Surrogate-model predictions

| formula | functional | work of separation [J/m²] |
|---|---|---|
| Pd$_7$Se$_4$(100)/Hf$_3$Ge(100) interface | ML-predicted r²SCAN+rVV10 | 4.27 |
| AlTi$_4$N$_3$(0001)/NiAs(10$\bar{1}$1) interface | ML-predicted r²SCAN+rVV10 | 4.49 |
| TmIn$_3$(111)/MnPt(101) interface | ML-predicted r²SCAN+rVV10 | 2.55 |
| SrNb$_4$O$_6$(001)/CoGa(110) interface | ML-predicted r²SCAN+rVV10 | 1.58 |